ZnCdAlSi₂N₅ (P2₁) / ML-r²SCAN / electronic permittivity by r2SCAN: 4.87